Calculated results with some random noise added

Formula	Case	Theory	Remark	Transition level above valence band (-2/-3) [eV]
alpha-CaF2	complex of the Ca vacancy and an extra, interstitial F atom	approximate HSE06	v_Ca–F_i(-3) may not be converged	2.81